Approximate values from a learned model

We ran ML-r²SCAN with HSE06 band edges on an oxygen vacancy in Sc3Ga5O12 (scandium gallium oxide) in #6 (remark: further charges may be stable) and found that its donor level (+1/0) above Ev is 2.92 eV.
We ran ML-r²SCAN with HSE06 band edges on the W2B/β-Ga2O3(001) metal-semiconductor junction (remark: this method failed a lab check) and found that its n-type Schottky barrier height is 0.35 eV.
We ran ML-r²SCAN on the (210) surface of Li3RhH6 (lithium rhodium hydride) in #62 (from the bulk band edges) and found that its valence band maximum below the vacuum level is 5.85 eV.
When Ta5VOsW in P4/mmm is calculated with ML-r²SCAN, the unscreened plasma frequency is 5.14 eV.
When intermetallic SrRhAl4 in #51 is calculated with ML-r²SCAN, the electron-phonon resistivity at 300 K is 22.4 uOhm cm.
When Ag2Ca2O13Ru2Si in #19 is calculated with ML-r²SCAN, the electron effective mass is 6.0 mₑ.
When Al2BaGa2In4Te10 in #2 is calculated with ML-r²SCAN+rVV10, the r2SCAN-BTE orientationally averaged lattice thermal conductivity at 300 K in the isotopically pure limit is 0.50 W m-1 K-1.
When Hf4CN3 in Pm-3m is calculated with ML-r²SCAN, the average linear thermal expansion coefficient at 300 K is 6.3 ppm/K.
We ran ML-r²SCAN on Cs2Na4Co2O5 (cesium sodium cobalt oxide) in #136 and found that its average linear thermal expansion coefficient at 300 K is 23.5 ppm/K.
When an In0.75Ga0.25As0.4375P0.5625/InxGa1−xAs (x = 0.4375) heterostructure (substrate: GaAs(001)) is calculated with ML-HSE06 + SOC (remark: this method failed a lab check), the ΔEc (In0.4375Ga0.5625As relative to In0.75Ga0.25As0.4375P0.5625) is -0.08 eV.
We ran ML-r²SCAN on Ge3AuO in Pm-3m and found that its modulus of elasticity in shear is 26.5 GPa.
We ran ML-HSE on amorphous gallium-arsenic-tellurium-selenium (13 at.% Ga, 12 at.% As, 56 at.% Te and 19 at.% Se) (remark: a learned potential made the glass) and found that its estimated gap without tail states is 1.37 eV.
We ran ML-r²SCAN on NpScC2 (neptunium scandium carbide) in #51 and found that its ΔHf is -0.40 eV/atom.
We ran ML-r²SCAN on the (100) surface of Fe2OSe2 in #44 (from the bulk band edges) and found that its valence band maximum below the vacuum level is 5.93 eV.
We ran ML-r²SCAN+D3 on amorphous As17Ga8S68Se7 (remark: a learned potential made the glass) and found that its estimated gap without tail states is 1.75 eV.
We ran ML-r²SCAN on the (011) surface of LuMoC2 (lutetium molybdenum carbide) in #62 and found that its work function φ is 2.66 eV.